ML estimates.

## FeMg2O6Ru (R3)
ML-r²SCAN+U results
Debye velocity: 4.8 km s⁻¹

## InIr5Ti6 (I4/mcm)
ML-r²SCAN results
Debye velocity: 2.9 km s⁻¹

## C3In2N6 (P6_3/mcm)
ML-r²SCAN results
Debye velocity: 3.1 km s⁻¹

## Ca2Ga7Ni (P-4m2)
ML-r²SCAN results
Debye velocity: 2.5 km s⁻¹

## BCoNb4Pd5V5 (P-4m2)
ML-r²SCAN results
Debye velocity: 3.3 km s⁻¹

## Bi6GeO20Sb6Sn (P1)
ML-r²SCAN+rVV10 results
Debye velocity: 1.8 km s⁻¹

## Li2P2S6 (P-4n2)
ML-r²SCAN+rVV10 results
Debye velocity: 2.3 km s⁻¹

## Bi3Tl3Zr10 (P-62m)
ML-r²SCAN results
Debye velocity: 2.4 km s⁻¹

## As3EuPd5 (Cmcm)
ML-r²SCAN results
Debye velocity: 2.1 km s⁻¹

## BaRu5O8 (I-4m2)
ML-r²SCAN+U results
Debye velocity: 3.4 km s⁻¹

## La5PdTe4 (I4/m)
ML-r²SCAN+rVV10 results
Debye velocity: 2.2 km s⁻¹

## Ag4AlGa3O12 (Pnma)
ML-r²SCAN results
Debye velocity: 3.7 km s⁻¹

## Ni9Ti2Zn (P4/mmm)
ML-r²SCAN results
Debye velocity: 3.8 km s⁻¹

## BaSrZn10 (Pmmm)
ML-r²SCAN results
Debye velocity: 2.4 km s⁻¹

## Eu2IO2 (C2/m)
ML-r²SCAN results
Debye velocity: 2.1 km s⁻¹

## CSn2Sr2 (C2/m)
ML-r²SCAN results
Debye velocity: 2.4 km s⁻¹

## C2F6K2O4Sb2 (C2/c)
ML-r²SCAN results
Debye velocity: 2.1 km s⁻¹

## BaGeIn2Mn (I4mm)
ML-r²SCAN results
Debye velocity: 2.4 km s⁻¹

## Al12Ca9PbTl (Immm)
ML-r²SCAN results
Debye velocity: 3.4 km s⁻¹

## Ti4CoSi3 (I4/mcm)
ML-r²SCAN results
Debye velocity: 4.9 km s⁻¹

## Mg7Rh3 (C2/m)
ML-r²SCAN results
Debye velocity: 3.1 km s⁻¹

## La2Sc2Sn2N (I4/mmm)
ML-r²SCAN results
Debye velocity: 3.1 km s⁻¹

## ZrRuAl2 (P4/mmm)
ML-r²SCAN results
Debye velocity: 3.9 km s⁻¹

## Eu3In12Rh4 (P6_3/mmc)
ML-r²SCAN results
Debye velocity: 2.4 km s⁻¹